Estimates, from a fitted model

Table. ML-estimated ionization energy [electron-volts].
CuBiO₂: 5.02
I₂N₃C₆F₄: 7.02
OsBr₃: 5.99
Rb2PtBr6: 6.92
KSm5S8: 5.60
K2Sn0.03Ge0.97As2: 3.15